# Approximate values from a learned model for real and hypothetical materials (not simulated directly)

Calculations on MnCoLu₂O₆ [C2/m] with ML-r²SCAN+U yield a hole effective mass m_p* of 2.00 m_0.
With ML-DFT (r2SCAN), we obtain for SrPb₂F₈ [C2/m] a hole effective mass m_p* of 3.3 m_0.
Calculations on Sc₂RaON₂ [I4/mcm] with ML-DFT (r2SCAN) yield a hole effective mass m_p* of 0.84 m_0.
With ML-r²SCAN+U, we obtain for AgCrMo2O8 [P-3m1] a hole effective mass m_p* of 5.8 m_0.